AgRh₃S₄ in C2/m
functional: ML-r2SCAN meta-GGA
average imaginary part of the interband relative permittivity (800–2500 nm): 12.3